Output of a DFT surrogate for materials that may not exist (not first-principles results)

Calculations on Sr2Au7Ga [P-4m2] with ML-DFT (r2SCAN) yield an elastic tensor component C$_{44}$ of 10.0 GPa.